# Learned estimates of DFT results

With ML-HSE06+SOC, we obtain for the interface of Ga0.125In0.875As with Ga0.0625Al0.9375Sb, strained to GaSb (001) (remark: this method failed a lab check) an electron barrier from the first layer into the second of 1.40 eV. With ML-HSE06+SOC, we obtain for the interface of Al0.9375In0.0625As with Ge0.59375Si0.40625, strained to Ge (110) (remark: this method failed a lab check) an electron barrier from the first layer into the second of -0.12 eV.